Approximate values from a learned model for real and hypothetical materials:

At the ML-r²SCAN+rVV10 level, C34H20N2O8 in P-1 shows a conduction-band effective mass of 6.0 m0.
At the ML-DFT-r2SCAN level, RbNaOsO$_{4}$ in I$\bar{4}$, tetragonal shows a conduction-band effective mass of 6.7 m0.
At the ML-r²SCAN+rVV10 level, C$_{30}$H$_{22}$Te$_{6}$ in P$\bar{1}$, triclinic shows a conduction-band effective mass of 1.77 m0.
According to ML-r²SCAN+rVV10, Ca$_{2}$Ti$_{3}$O$_{8}$ in R$\bar{3}$m, rhombohedral has a conduction-band effective mass of 1.88 m0.
According to ML-DFT-r2SCAN, CaEu$_{2}$Ta$_{2}$O$_{8}$ in R$\bar{3}$m, rhombohedral has a conduction-band effective mass of 1.14 m0.
At the ML-DFT-r2SCAN level, Li$_{2}$MgS$_{2}$ in P$\bar{3}$m1, trigonal shows a conduction-band effective mass of 0.50 m0.
According to ML-r²SCAN+rVV10, Rb$_{2}$Zr$_{2}$Ag$_{2}$S$_{3}$O$_{3}$ in P6$_{3}$/m, hexagonal has a conduction-band effective mass of 0.78 m0.
At the ML-HSE06 with spin-orbit coupling where it matters, over all directions level, Sr$_{3}$Nd$_{4}$Ga$_{2}$O$_{12}$ in Pnma, orthorhombic shows a conduction-band effective mass of 0.63 m0.
At the ML-r²SCAN+U level, Mg$_{4}$I$_{2}$O$_{9}$ in C2/c, monoclinic shows a conduction-band effective mass of 1.29 m0.
At the ML-DFT-r2SCAN level, Ra$_{2}$YBiO$_{6}$ in Fm$\bar{3}$m, cubic shows a conduction-band effective mass of 0.44 m0.
According to ML-r²SCAN+rVV10, CaYAgTe$_{2}$Se in Cmcm, orthorhombic has a conduction-band effective mass of 0.61 m0.
According to ML-r²SCAN+U, Rb$_{2}$Pd$_{6}$VCl$_{18}$ in R$\bar{3}$, rhombohedral has a conduction-band effective mass of 5.9 m0.
According to ML-r²SCAN+rVV10, Rb$_{2}$TeBr$_{4}$ in I4/mmm, tetragonal has a conduction-band effective mass of 0.65 m0.
At the ML-r²SCAN+rVV10 level, C$_{9}$H$_{9}$Br$_{2}$CuN$_{2}$ in C2/m, monoclinic shows a conduction-band effective mass of 5.0 m0.
At the ML-DFT-r2SCAN level, CaCrCdAsO4F3 in Pm shows a conduction-band effective mass of 0.59 m0.
At the ML-r²SCAN+rVV10 level, Ba6Bi3P in P21/c shows a conduction-band effective mass of 0.193 m0.